La2RuMn3 (space group R-3m) by ML-DFT (r2SCAN) → formation energy per atom 0.0 eV per atom
KNa2GdO3 (space group Cmcm) by ML-DFT (r2SCAN) → formation energy per atom -2.2 eV per atom
SrMg3Ag2 (space group C2/m) by ML-DFT (r2SCAN) → formation energy per atom -0.2 eV per atom
PaTe8P7S8 (space group C2/m) by ML-HSE06+D3 → formation energy per atom -0.2 eV per atom
VNiMg4 (space group C2/m) by ML-DFT (r2SCAN) → formation energy per atom 0.0 eV per atom
RhCuI2 (space group C2/c) by ML-HSEsol → formation energy per atom -0.2 eV per atom
Sr3Ru2 (space group Cmmm) by ML-DFT (r2SCAN) → formation energy per atom 0.1 eV per atom
MgFe3Er4O12 (space group P21/m) by ML-r2SCAN+U+rVV10 → formation energy per atom -3.0 eV per atom
Fr2MnF6 (space group Fm-3m) by ML-r2SCAN+U → formation energy per atom -2.9 eV per atom
NaYBi (space group P4/nmm) by ML-r2SCAN+rVV10 → formation energy per atom -0.7 eV per atom
KNaTiCl6 (space group P21) by ML-r2SCAN+U+rVV10 → formation energy per atom -1.9 eV per atom
Sr7Ta2O12 (space group R32) by ML-DFT (r2SCAN) → formation energy per atom -3.2 eV per atom
Mn2Nb3Fe4Ir3Rh6 (space group P-4m2) by ML-DFT (r2SCAN) → formation energy per atom -0.4 eV per atom
YZrAu3 (space group Pca21) by ML-optB86b-vdW → formation energy per atom -0.7 eV per atom
Cu31FeC48 (space group Cm) by ML-DFT (r2SCAN) → formation energy per atom 0.3 eV per atom
Na3AgPu2S6 (space group C2/m) by ML-DFT (r2SCAN) → formation energy per atom -1.5 eV per atom